Predictions of a model fitted to DFT (not simulated directly):

crystal	method	remark	density (d) [g/cm3]
Hf14Ge29Te57 glass	ML-r2SCAN+rVV10	a learned potential made the glass	6.16